Machine-learning estimates, not calculations

ML-predicted r2SCAN+rVV10 predicts that Pm-3m PrCd(100) on Cmcm ScGe2(021) has a work of separation of 2.55 J/m².
ML-predicted r2SCAN+rVV10 predicts that orthorhombic Ca₃SiO(110) covered by hexagonal Co(0001) (remark: this method failed a lab check: work of separation) has a work of separation of 1.94 J/m².
ML-predicted r2SCAN+rVV10 gives the TaN-terminated ε-TaN-structured TaN(112̄1)/Zr(0001) interface (remark: this method has passed no lab check, and failed one on pairs that react) a work of separation of 4.19 J/m².
ML-predicted r2SCAN+rVV10 gives P63/mmc Ti3SiC2(0001) on R-3m MoB2(10-11) a work of separation of 5.41 J/m².